# Estimates from a network trained on simulations for materials that may not exist (not calculations)

ML-r²SCAN+U run on rhombohedral Mg3Mn2PtO9 (No. 166) finished: hole mass (in the ab plane) = 2.9 m_e
ML-r²SCAN+U run on TbVO4 (I41/a) finished: hole mass (in the ab plane) = 2.2 m_e
ML-r²SCAN run on rhombohedral BaV2AsPO11 (No. 166) finished: hole mass (in the ab plane) = 2.2 m_e
ML-r²SCAN+rVV10 run on CsCuHgTe2 (I-4m2) finished: hole mass (in the ab plane) = 0.5 m_e
ML-r²SCAN+U+rVV10 run on rhombohedral Cs2InTcCl6 (No. 148) finished: hole mass (in the ab plane) = 1.5 m_e
ML-r²SCAN run on trigonal Ac2AsH2I (No. 164) finished: hole mass (in the ab plane) = 0.7 m_e
ML-r²SCAN+rVV10 run on tetragonal K2TlVS4 (No. 121) finished: hole mass (in the ab plane) = 1.5 m_e
ML-r²SCAN+rVV10 run on tetragonal KNaS (No. 129) finished: hole mass (in the ab plane) = 1.9 m_e
ML-r²SCAN+rVV10 run on tetragonal Cs2ClF (No. 129) finished: hole mass (in the ab plane) = 4 m_e
ML-r²SCAN run on hexagonal CeHO (No. 187) finished: hole mass (in the ab plane) = 12 m_e
ML-r²SCAN+U run on rhombohedral CuCa2Fe3(GeO4)6 (No. 146) finished: hole mass (in the ab plane) = 8 m_e
ML-r²SCAN run on BaZrO2Te (P4mm) finished: hole mass (in the ab plane) = 0.5 m_e
ML-r²SCAN run on tetragonal SrMnPF (No. 129) finished: hole mass (in the ab plane) = 0.6 m_e
ML-r²SCAN run on trigonal Al6Tl3Pd2F31 (No. 150) finished: hole mass (in the ab plane) = 17 m_e
ML-r²SCAN+rVV10 run on Rb2USe4 (I4/mmm) finished: hole mass (in the ab plane) = 0.7 m_e
ML-r²SCAN run on rhombohedral CaMg2Au2S2O2 (No. 166) finished: hole mass (in the ab plane) = 0.4 m_e
ML-r²SCAN+rVV10 run on tetragonal Cu8Mo3WSe16 (No. 88) finished: hole mass (in the ab plane) = 1.6 m_e
ML-r²SCAN run on trigonal Ba3TbRhO6 (No. 143) finished: hole mass (in the ab plane) = 12 m_e
ML-r²SCAN+rVV10 run on trigonal Rb3MgSn2Cl9 (No. 164) finished: hole mass (in the ab plane) = 0.9 m_e
ML-r²SCAN run on tetragonal Na4UO5 (No. 87) finished: hole mass (in the ab plane) = 6 m_e
ML-r²SCAN run on trigonal Fr3La(VO4)2 (No. 164) finished: hole mass (in the ab plane) = 7 m_e
ML-r²SCAN run on tetragonal Rb2HfO3 (No. 140) finished: hole mass (in the ab plane) = 2.8 m_e
ML-r²SCAN run on CaPd(VO4)2 (P-3) finished: hole mass (in the ab plane) = 3 m_e
ML-r²SCAN run on trigonal InScTeO6 (No. 163) finished: hole mass (in the ab plane) = 8 m_e